# Values estimated by a neural network for known or invented materials (not first-principles results)

Within ML-r²SCAN+rVV10, Cu₃SnO₅ (copper tin oxide) (space group P2₁, no. 4) is found to have an enthalpy of formation of -1.09 eV atom⁻¹.